We used a machine-learned model to estimate what the named method would give for every value below; these are not calculations or measurements. Some random noise has been added.

Modelling an interface holding 9.2 atoms/nm² of H between W(110) and Y2SiO5(-111) (X2 oxyorthosilicate structure) (remark: this method failed a lab check: a work of adhesion's change between two substrates) with ML-r2SCAN+rVV10, one finds that the film-substrate work of separation (including relaxation, with the impurity remaining on the surface where it is more stable) is 1.0 J/m2.
For an interface holding H at 10.3 atoms per nm² between CuZn(110) and baddeleyite-type HfO2(111) (remark: not checked against measurements), ML-r2SCAN gives the relaxed separation work (lower of the values for leaving the impurity on the film or on the substrate) as 0.7 J/m².
Checked the ML-r2SCAN+rVV10 interfacial work of separation (both surfaces relaxed, impurity retained by the one that binds it more strongly) for the Ir(001)/Na2O(111) (antifluorite structure) interface with N impurities at 1.2e15 cm⁻² (remark: this method failed a lab check: a work of adhesion's change between two substrates) and got 0.67 J/m2.
Entry for an interface holding Cr at 3.0 atoms per nm² between Rh(001) and HfO2(100) (polar orthorhombic hafnia structure) (remark: not checked against measurements): ML-r2SCAN relaxed adhesion energy (work per area to split the interface, minimized over which surface keeps the impurity) = 1.2 J/m2.
The ML-r2SCAN+rVV10 functional places the relaxed work of adhesion for CoAl(110) deposited over 12.8 atoms/nm² of Ti on Co-ended CoSi(111) (FeSi structure) (remark: this method has passed no lab check, and failed one on pairs that react) at about 4.47 J/m2.
If you need the work of adhesion (energy per area to part the interface into relaxed surfaces, leaving the impurity where the energy is lower) for an overlayer of Mo(110) on V-ended A15-type V3Si(001) with 11.5 atoms of Cl per square nanometre at the buried interface (remark: this method has passed no lab check, and failed one on pairs that react), ML-r2SCAN+rVV10 gives about 1.8 J/m².
